{"compound": "CuAl on O-terminated diamond(111)", "method": "ML-r2SCAN with HSE06 band edges", "remark": "this method failed a lab check", "n-type barrier height [eV]": 3.35}
{"compound": "InOsO₂", "space_group": "#11", "method": "ML-r2SCAN+rVV10", "predicted band-gap energy [eV]": 0.00}
{"compound": "amorphous Ge23Si26Te27Se24", "method": "ML-r2SCAN+rVV10", "remark": "a learned potential made the glass", "modulus of elasticity [GPa]": 27.3}
{"compound": "GaAs/In₀.₁₂₅Ga₀.₈₇₅As₀.₅P₀.₅ (substrate: Si₀.₇₅Ge₀.₂₅(110))", "method": "ML-HSE06 + SOC", "remark": "this method failed a lab check", "valence band offset of GaAs with respect to In₀.₁₂₅Ga₀.₈₇₅As₀.₅P₀.₅ [eV]": 0.25}
{"compound": "Zr3O5", "space_group": "C2/m", "method": "ML-r2SCAN+U", "hole mass [m₀]": 1.51}
{"compound": "Zn₃Te₂Se", "space_group": "#9", "system": "at a temperature of 300 K", "method": "ML-r2SCAN+rVV10", "lattice thermal conductivity κ_l in the absence of isotopic disorder [W/m·K]": 11.7}
{"compound": "BaSi3 on amorphous SiO2", "method": "ML-DFT (r2SCAN)", "remark": "a learned potential made the glass; this method failed a lab check", "effective work function [eV]": 3.01}
{"compound": "Ba₄TeBr₂Cl₄", "space_group": "#1", "method": "ML-r2SCAN+rVV10", "CBM effective mass [m₀]": 0.76}